tetragonal Sr<sub>2</sub>PdFe<sub>3</sub>Bi<sub>4</sub> (space group P-4m2) was studied in ML-r2SCAN+rVV10, where its interband ε2 (0.5 eV) equals 38.8.
rhombohedral Ca<sub>2</sub>Pd<sub>3</sub>Al (space group R-3m) was studied in ML-r2SCAN, where its interband ε2 (0.5 eV) equals 62.
Within ML-r2SCAN, tetragonal BaGa<sub>2</sub>Sn<sub>4</sub> (space group I4/mmm) is found to have an interband ε2 (0.5 eV) of 102.
Within ML-r2SCAN+rVV10, tetragonal Ba<sub>5</sub>Mg<sub>2</sub>Zn (space group I-4) is found to have an interband ε2 (0.5 eV) of 70.
orthorhombic V<sub>3</sub>RhN (space group Cmcm) was studied in ML-r2SCAN, where its interband ε2 (0.5 eV) equals 91.
orthorhombic Ca<sub>3</sub>La<sub>3</sub>Zn<sub>4</sub>In<sub>18</sub> (space group Fmm2) was studied in ML-r2SCAN, where its interband ε2 (0.5 eV) equals 116.
Within ML-r2SCAN, YCu6Si2 (space group I4/mmm) is found to have an interband ε2 (0.5 eV) of 62.
Ca2SiAs2P2Au3 (space group P-4m2) was studied in ML-r2SCAN, where its interband ε2 (0.5 eV) equals 18.6.
Within ML-r2SCAN, tetragonal HfCuPd<sub>5</sub> (space group P4/mmm) is found to have an interband ε2 (0.5 eV) of 40.7.
Ti3RuNi2 (space group P-3m1) was studied in ML-r2SCAN, where its interband ε2 (0.5 eV) equals 92.
Within ML-r2SCAN, orthorhombic La<sub>2</sub>Zn<sub>5</sub>Ge (space group Cmcm) is found to have an interband ε2 (0.5 eV) of 59.
orthorhombic Ba<sub>4</sub>Ni<sub>3</sub>La (space group Pmm2) was studied in ML-r2SCAN, where its interband ε2 (0.5 eV) equals 43.7.
Within ML-r2SCAN, orthorhombic Ca<sub>5</sub>YZn<sub>2</sub>Mo<sub>3</sub>Ru<sub>6</sub> (space group Pmn2<sub>1</sub>) is found to have an interband ε2 (0.5 eV) of 53.
tetragonal La<sub>5</sub>NbCu<sub>6</sub> (space group P42<sub>1</sub>2) was studied in ML-r2SCAN, where its interband ε2 (0.5 eV) equals 82.
Within ML-r2SCAN, hexagonal BaMg<sub>6</sub>Zn<sub>3</sub>Au<sub>3</sub> (space group P6/mmm) is found to have an interband ε2 (0.5 eV) of 113.
tetragonal Sc<sub>2</sub>Zr<sub>2</sub>Ga (space group P4/mbm) was studied in ML-r2SCAN, where its interband ε2 (0.5 eV) equals 62.
rhombohedral Cu<sub>3</sub>Ge<sub>2</sub> (space group R-3m) was studied in ML-r2SCAN, where its interband ε2 (0.5 eV) equals 87.
Cu2Pd5Ga2 (space group C2/m) was studied in ML-r2SCAN, where its interband ε2 (0.5 eV) equals 69.
orthorhombic La<sub>6</sub>Pt<sub>5</sub>Sn (space group Cmmm) was studied in ML-r2SCAN, where its interband ε2 (0.5 eV) equals 71.
Y2InNi9Pt6O (space group Fm-3m) was studied in ML-r2SCAN, where its interband ε2 (0.5 eV) equals 91.
Al5Ir4Pt (space group P4/mmm) was studied in ML-r2SCAN, where its interband ε2 (0.5 eV) equals 48.
tetragonal SrB<sub>2</sub>C<sub>2</sub> (space group P4/mbm) was studied in ML-r2SCAN, where its interband ε2 (0.5 eV) equals 3.11.
Within ML-r2SCAN+rVV10, monoclinic Sr<sub>3</sub>Zn<sub>2</sub>As<sub>4</sub> (space group C2/m) is found to have an interband ε2 (0.5 eV) of 1.21.
Within ML-r2SCAN, Zn2Ag4InGe3 (space group P-4m2) is found to have an interband ε2 (0.5 eV) of 114.